According to ML-r2SCAN+rVV10, C2/c SrGeO3(10-1) on R-3m YOF(0001) has a minimum atom–atom distance between film and substrate of 2.24 angstrom.
According to ML-r2SCAN+rVV10, Ge(111) [Fd-3m] with a 4H SiC(11-20) overlayer, fit 2 has a minimum atom–atom distance between film and substrate of 1.98 angstrom.
At the ML-r2SCAN+rVV10 level, P4/nmm BiOI(001) on Cm AlGa3N4(010) [wurtzite (11-20)] shows a minimum atom–atom distance between film and substrate of 3.11 angstrom.
According to ML-r2SCAN+rVV10, Hf(10-10) [P63/mmc] with a Rb2PbCl6(111) [Fm-3m] overlayer has a minimum atom–atom distance between film and substrate of 2.47 angstrom.
At the ML-r2SCAN+rVV10 level, Cmcm CaSO4(001) on Fm-3m TaN(100) shows a minimum atom–atom distance between film and substrate of 2.23 angstrom.
According to ML-r2SCAN+rVV10, Al2O3(100) [C2/m] with a Ca4As2O(001) [I4/mmm] overlayer has a minimum atom–atom distance between film and substrate of 2.56 angstrom.
At the ML-r2SCAN+rVV10 level, Pnma NiGe(011) on Pnma Ni2Si(101) shows a minimum atom–atom distance between film and substrate of 2.24 angstrom.
At the ML-r2SCAN+rVV10 level, HfZrO4(102) [P21] [ferroelectric hafnia (210)] with a TaTe2(20-1) [C2/m] overlayer shows a minimum atom–atom distance between film and substrate of 2.96 angstrom.
According to ML-r2SCAN+rVV10, P63mc KSnAs(10-10) on Pa-3 SrN2O6(110) has a minimum atom–atom distance between film and substrate of 2.40 angstrom.
According to ML-r2SCAN+rVV10, Pm-3m SrMg(111) on R-3m RbSmO2(0001) has a minimum atom–atom distance between film and substrate of 3.87 angstrom.
According to ML-r2SCAN+rVV10, GaN(10-10) [P63mc] with a NaCl(100) [Fm-3m] overlayer, fit 2 has a minimum atom–atom distance between film and substrate of 2.38 angstrom.
According to ML-r2SCAN+rVV10, CaCd2P2(0001) [P-3m1] with a GaP(110) [F-43m] overlayer has a minimum atom–atom distance between film and substrate of 2.42 angstrom.
At the ML-r2SCAN+rVV10 level, BN(100) [F-43m] with a BaZnF4(010) [Cmc21] overlayer shows a minimum atom–atom distance between film and substrate of 1.45 angstrom.
According to ML-r2SCAN+rVV10, TaP(101) [I41md] with a Gd2BiO2(103) [I4/mmm] overlayer, fit 4 has a minimum atom–atom distance between film and substrate of 1.96 angstrom.
According to ML-r2SCAN+rVV10, InGaP2(001) [P-4m2] [zincblende (100)] with an InGaP2(100) [P-4m2] [zincblende (110)] overlayer has a minimum atom–atom distance between film and substrate of 2.35 angstrom.
According to ML-r2SCAN+rVV10, Si2N2O(110) [Cmc21] with a Re(10-11) [P63/mmc] overlayer, fit 2 has a minimum atom–atom distance between film and substrate of 2.03 angstrom.
According to ML-r2SCAN+rVV10, SrGeTeO6(11-22) [P312] with an Al2O3(100) [C2/m] overlayer has a minimum atom–atom distance between film and substrate of 1.84 angstrom.
According to ML-r2SCAN+rVV10, KHgF3(110) [Pm-3m] with a NbIr3(100) [Pm-3m] overlayer has a minimum atom–atom distance between film and substrate of 1.93 angstrom.
At the ML-r2SCAN+rVV10 level, Cu3TaSe4(110) [P-43m] with an Ir(100) [Fm-3m] overlayer, fit 3 shows a minimum atom–atom distance between film and substrate of 2.45 angstrom.
According to ML-r2SCAN+rVV10, Al2O3(11-23) [R-3c] with a ZnTe(110) [F-43m] overlayer has a minimum atom–atom distance between film and substrate of 2.02 angstrom.
At the ML-r2SCAN+rVV10 level, Fm-3m NaBr(100) on Fm-3m NaCl(100) shows a minimum atom–atom distance between film and substrate of 2.96 angstrom.
According to ML-r2SCAN+rVV10, Mg(0001) [P63/mmc] with a LaYO3(100) [Pnma] overlayer has a minimum atom–atom distance between film and substrate of 1.99 angstrom.
At the ML-r2SCAN+rVV10 level, Cmcm HfTe5(010) on P63mc InN(10-10) shows a minimum atom–atom distance between film and substrate of 2.19 angstrom.
According to ML-r2SCAN+rVV10, ScAlN2(010) [Pmc21] [wurtzite (10-10)] with a Ca2Nb2O7(110) [Fd-3m] overlayer has a minimum atom–atom distance between film and substrate of 1.96 angstrom.